These calculated values have been blurred a little, so none is exact.

The approximate r²SCAN (VASP, relaxed, k points: 4) result for the change in electron Schottky barrier height of B-doped a-Ti<sub>0.50</sub>Si<sub>0.50</sub>/Si contact sample 11 (dopant on Si site 1, layer 2, coordination: 1 Ti + 4 Si) is 0.0 eV.
[approximate HSE06 hybrid DFT] The ΔE<sub>seg</sub> (Si<sub>0.5</sub>Ge<sub>0.5</sub> bulk → interface) for Be substituting for Ge or Si at the Si<sub>0.5</sub>Ge<sub>0.5</sub>/Si(111) heterointerface (1.95×10¹⁴ per cm²) (remark: the alloy is an ordered stand-in) is about 0.07 eV.
Our approximate HSE06+SOC estimate of the band offset VBM(first layer) − VBM(second layer) for AlAs/Al0.375Ga0.625As0.6875Sb0.3125 on In0.5625Al0.4375P(001) is -0.93 eV.
Based on approximate HSE06 hybrid DFT, the binding energy E<sub>b</sub> for neutral defects (energy cost of separating the pair) for B on the Ga site complexed with Si on the As site in gallium arsenide (remark: B_Ga–Si_As(-1) can rearrange into a lower defect) is estimated at 0.2 eV.
The value we adopt for the approximate r2SCAN meta-GGA metastable transition level ε(0/1−) measured from the VBM of Cd on Ga's site next to a vacancy of Ga in wurtzite GaN (P63mc) (remark: Cd_Ga–v_Ga(0) can rearrange into a lower defect; the host may rearrange around Cd_Ga–v_Ga(0); Cd_Ga–v_Ga can rearrange into a lower defect) is about 1.09 eV.
The short answer is that the approximate r2SCAN meta-GGA E<sub>form</sub>(vacancy) for diffusion of the Ag<sub>Ti</sub>-V<sub>Ti</sub> complex in hcp titanium is 1.99 eV.
Estimated segregation energy ΔE<sub>seg</sub> vs. bulk for Ga for Ge in the film (site 9, with 5 Ti, 1 Ge and 2 Si as neighbours) at a contact of amorphous Ti0.50(Si,Ge)0.50 on Si0.5Ge0.5, sample 4 (approximate HSE06+SOC): about -0.64 eV.
Approximate r2SCAN meta-GGA puts the grain boundary segregation energy per defect for the C-doped W Σ5(310) GB (interstitial site 1) at about -2.79 eV.
When the cubic NdSe(100)/hexagonal V<sub>2</sub>AlC(0001) interface is treated with approximate r²SCAN+rVV10, the work of separation per unit area is about 1.9 J m⁻².
Using approximate r2SCAN meta-GGA, we find that the ΔE relative to the closest pair (lowest found, q = +1, d = 3.74 Å) for F on the O site complexed with Ti on the Hf site in HZO (Pc, an ordered alloy) is 0.25 eV.
The value we adopt for the approximate HSE06 (VASP, unrelaxed, k points: 4) segregation energy ΔE<sub>seg</sub> vs. bulk of P for Si in the film (site 2, with 2 Ti and 4 Si as neighbours) at a contact of amorphous Ti0.50Si0.50 on Si, sample 8 is -0.65 eV.
